Estimates for ideal, clean interfaces

| Crystal | Functional | Remark | Result |
|---|---|---|---|
| Ca2SnO4(010) covered by PtF4(110) | surrogate r²SCAN+rVV10 | - | work per unit area to separate the interface into two free surfaces 2.39 J/m2 |
| Ti(0001)/NiSi(011) interface | surrogate r²SCAN+rVV10 | this method has passed no lab check, and failed one on pairs that react | reversible work per unit area to separate the interface into two free surfaces 4.4 J/m2 |
| NbTe4(111) covered by FePd(101) | surrogate r²SCAN+rVV10 | - | work per unit area to separate the interface into two free surfaces 1.7 J/m2 |
| HoHg(100) covered by MnGa(001) | surrogate r²SCAN+rVV10 | - | work per unit area to separate the interface into two free surfaces 2.76 J/m2 |
| BaSnO3(100) covered by YGe(001) | surrogate r²SCAN+rVV10 | this method failed a lab check: work of separation | work per unit area to separate the interface into two free surfaces 2.49 J/m2 |
| Im-3m Ta(110) on Pbcn V2C(110) | surrogate r²SCAN+rVV10 | - | work per unit area to separate the interface into two free surfaces 4.54 J/m2 |
| Ti2C(100) covered by PtGe2(110) | surrogate r²SCAN+rVV10 | - | work per unit area to separate the interface into two free surfaces 2.58 J/m2 |
| YH2(111) covered by CoPt(100) | surrogate r²SCAN+rVV10 | - | work per unit area to separate the interface into two free surfaces 2.83 J/m2 |
| Cu3Au(111)/ZnGa2O4(001) interface | surrogate r²SCAN+rVV10 | this method failed a lab check: a work of adhesion's change between two substrates | reversible work per unit area to separate the interface into two free surfaces 1.16 J/m2 |
| P63mc BeO(10-10) on Fm-3m NaCl(100) | surrogate r²SCAN+rVV10 | - | work per unit area to separate the interface into two free surfaces 0.32 J/m2 |
| Mg(0001) covered by Co2B(110) | surrogate r²SCAN+rVV10 | - | work per unit area to separate the interface into two free surfaces 2.94 J/m2 |
| PrMg(110) covered by Nb3B4(001) | surrogate r²SCAN+rVV10 | - | work per unit area to separate the interface into two free surfaces 3.02 J/m2 |